Rough figures, taken from calculations and perturbed at random

Compound	Symmetry	Case	Functional	Remark	Result
sinoite (Si<sub>2</sub>N<sub>2</sub>O)	-	B at the Si position paired with antisite N on the O sublattice (B<sub>Si</sub>–N<sub>O</sub>)	approximate HSE06	-	complex binding energy (neutral defects, positive means attraction) 0.24 eV
cubic BAs	-	C at the As position paired with a B vacancy (C<sub>As</sub>–V<sub>B</sub>)	approximate HSE06	-	complex binding energy (Fermi level at the conduction band minimum, positive means attraction) -0.37 eV
wurtzite GaN	P63mc	Al on Ga's site next to Ca on Ga's site	approximate HSE06	-	complex binding energy (Fermi level at the valence band maximum, positive means attraction) 0.37 eV
zinc-blende InP	F-43m	N on P's site next to Zn on In's site	approximate HSE06	-	complex binding energy (Fermi level in the middle of the gap, positive means attraction) 0.11 eV
wurtzite AlN	P63mc	Li on Al's site next to Sc on Al's site	approximate HSE06	-	complex binding energy (neutral defects, positive means attraction) 0 eV
β-Ga<sub>2</sub>O<sub>3</sub>	-	Be at the Ga position paired with a Li interstitial (Be<sub>Ga</sub>–Li<sub>i</sub>)	approximate HSE06	-	complex binding energy (Be<sub>Ga</sub>[0] + Li<sub>i</sub>[+] → (Be<sub>Ga</sub>–Li<sub>i</sub>)[+], positive means attraction) 0.57 eV
monoclinic HfO<sub>2</sub>	P2<sub>1</sub>/c	Ti at the Hf position paired with Y at the Hf position (Ti<sub>Hf</sub>–Y<sub>Hf</sub>)	approximate HSE06	-	complex binding energy (Ti<sub>Hf</sub>[2−] + Y<sub>Hf</sub>[−] → (Ti<sub>Hf</sub>–Y<sub>Hf</sub>)[3−], positive means attraction) -0.31 eV
4H-SiC	P6<sub>3</sub>mc	B at the Si position paired with Ga at the Si position (B<sub>Si</sub>–Ga<sub>Si</sub>)	approximate HSE06	-	complex binding energy (B<sub>Si</sub>[0] + Ga<sub>Si</sub>[0] → (B<sub>Si</sub>–Ga<sub>Si</sub>)[0], positive means attraction) 0.12 eV
zincblende GaAs	F-43m	C at the As position paired with Cu at the Ga position (C<sub>As</sub>–Cu<sub>Ga</sub>)	approximate HSE06	-	complex binding energy (Fermi level in the middle of the gap, positive means attraction) -0.69 eV
zincblende Si<sub>0.5</sub>Ge<sub>0.5</sub>	F-43m	P at the Si position paired with a Ge vacancy (P<sub>Si</sub>–V<sub>Ge</sub>), atomically ordered alloy	approximate HSE06	P_Si–v_Ge(-2) can rearrange into a lower defect; P_Si(+1) can rearrange into a lower defect; v_Ge(-3) can rearrange into a lower defect	complex binding energy (P<sub>Si</sub>[+] + V<sub>Ge</sub>[3−] → (P<sub>Si</sub>–V<sub>Ge</sub>)[2−], positive means attraction) 1.67 eV
diamond-cubic Ge	Fd-3m	Al on Ge's site next to Ga on Ge's site	approximate HSE06	-	complex binding energy (Fermi level at the conduction band minimum, positive means attraction) -0.48 eV
tetragonal SrTiO3	I4/mcm	Na on Sr's site next to a vacancy of O	approximate HSE06	sensitive to the host's soft mode; the perfect host can distort, which the reference lacks	complex binding energy (neutral defects, positive means attraction) 3.14 eV
HfSiO4	I41/amd	N on O's site next to Ti on Hf's site	approximate HSE06	N_O–Ti_Hf(+5) may not be converged; the host may rearrange around N_O–Ti_Hf(+5); N_O(+5) may not be converged; the host may rearrange around N_O(+5)	complex binding energy (N<sub>O</sub>[5+] + Ti<sub>Hf</sub>[0] → (N<sub>O</sub>–Ti<sub>Hf</sub>)[5+], positive means attraction) -0.02 eV
monoclinic ZrO<sub>2</sub>	P2<sub>1</sub>/c	F at the O position paired with La at the Zr position (F<sub>O</sub>–La<sub>Zr</sub>)	approximate HSE06	-	complex binding energy (F<sub>O</sub>[+] + La<sub>Zr</sub>[−] → (F<sub>O</sub>–La<sub>Zr</sub>)[0], positive means attraction) 0.72 eV
rutile TiO<sub>2</sub>	P4<sub>2</sub>/mnm	F at the O position paired with an O vacancy (F<sub>O</sub>–V<sub>O</sub>)	approximate HSE06	sensitive to the host's soft mode; F_O–v_O(+3) may not be converged	complex binding energy (F<sub>O</sub>[+] + V<sub>O</sub>[2+] → (F<sub>O</sub>–V<sub>O</sub>)[3+], positive means attraction) -0.22 eV
A-La<sub>2</sub>O<sub>3</sub>	-	Hf at the La position paired with an O vacancy (Hf<sub>La</sub>–V<sub>O</sub>)	approximate HSE06	-	complex binding energy (Hf<sub>La</sub>[+] + V<sub>O</sub>[+] → (Hf<sub>La</sub>–V<sub>O</sub>)[2+], positive means attraction) 0.25 eV
cuprite Cu<sub>2</sub>O	-	Cl at the O position paired with a Cu vacancy (Cl<sub>O</sub>–V<sub>Cu</sub>)	approximate HSE06	the host may rearrange around v_Cu(0)	complex binding energy (Fermi level at the valence band maximum, positive means attraction) 1.83 eV
C	Fd-3m	Mg on C's site next to a vacancy of C	approximate HSE06	-	complex binding energy (Mg<sub>C</sub>[+] + V<sub>C</sub>[0] → (Mg<sub>C</sub>–V<sub>C</sub>)[+], positive means attraction) 7.82 eV
2H-MoS<sub>2</sub>	P6<sub>3</sub>/mmc	Cl at the S position paired with a H interstitial (Cl<sub>S</sub>–H<sub>i</sub>)	approximate HSE06	-	complex binding energy (Fermi level at the conduction band minimum, positive means attraction) 0.66 eV
MgO (magnesium oxide)	Fm-3m	B at the Mg position paired with a H interstitial (B<sub>Mg</sub>–H<sub>i</sub>)	approximate HSE06	-	complex binding energy (B<sub>Mg</sub>[+] + H<sub>i</sub>[−] → (B<sub>Mg</sub>–H<sub>i</sub>)[0], positive means attraction) 4.65 eV
α-quartz SiO<sub>2</sub>	-	Mg at the Si position paired with a Na interstitial (Mg<sub>Si</sub>–Na<sub>i</sub>)	approximate HSE06	-	complex binding energy (Mg<sub>Si</sub>[−] + Na<sub>i</sub>[+] → (Mg<sub>Si</sub>–Na<sub>i</sub>)[0], positive means attraction) 1.74 eV
alpha-Al<sub>2</sub>O<sub>3</sub>	R-3c	La at the Al position paired with Zn at the Al position (La<sub>Al</sub>–Zn<sub>Al</sub>)	approximate HSE06	the host may rearrange around La_Al–Zn_Al(+2)	complex binding energy (La<sub>Al</sub>[+] + Zn<sub>Al</sub>[+] → (La<sub>Al</sub>–Zn<sub>Al</sub>)[2+], positive means attraction) 0.27 eV
InGaZnO<sub>4</sub> (indium gallium zinc oxide)	P2/m	Al at the Ga position paired with a Ga vacancy (Al<sub>Ga</sub>–V<sub>Ga</sub>), atomically ordered alloy	approximate HSE06	the host may rearrange around Al_Ga–v_Ga(0); Al_Ga–v_Ga can rearrange into a lower defect; the host may rearrange around v_Ga(0); v_Ga can rearrange into a lower defect	complex binding energy (neutral defects, positive means attraction) -0.35 eV
ordered Hf<sub>0.5</sub>Zr<sub>0.5</sub>O<sub>2</sub>	Pc	La at the Hf position paired with Sc at the Hf position (La<sub>Hf</sub>–Sc<sub>Hf</sub>), atomically ordered alloy	approximate HSE06	-	complex binding energy (La<sub>Hf</sub>[−] + Sc<sub>Hf</sub>[−] → (La<sub>Hf</sub>–Sc<sub>Hf</sub>)[2−], positive means attraction) 0.14 eV